formula  symmetry  system  theory  result
(01-15) Pt13Ag3 surface  R-3m, No. 166  -  ML-r2SCAN  surface energy γ 1.64 J m⁻²
ErNiGe  Pnma, No. 62  neutral Ni-site vacancy, Ni-rich  ML-r2SCAN  energy of formation 1.33 eV
Mg2OCl2  P21/c, No. 14  -  ML-r²SCAN, averaged at 300 K, over all directions  average hole effective mass 4.6 m0
rock salt-type BaO(001)/Ni(111) interface  -  -  ML-r²SCAN+rVV10 with HSE06 band edges  n-type SBH 1.43 eV